Calculated results with some random noise added

- wurtzite GaN, oxygen substituting for nitrogen paired with interstitial hydrogen: approximate HSE06 binding energy, neutral complex from neutral partners 2.37 eV
- monoclinic HfO2, H atom at an interstitial site beside a Ti atom occupying a Hf site: approximate HSE06 binding energy (positive if they attract) (Fermi level at the conduction band's bottom) -0.31 eV